{"compound": "Cu1 N2 Si1", "space_group": "P1, #1", "system": "Si self-interstitial (Si_i), under the most favorable growth conditions for the defect", "method": "ML-r2SCAN with HSE06 band edges", "remark": "further charges may be stable", "charge-state 0 formation energy (E_F at the VB maximum) [eV]": 6.78}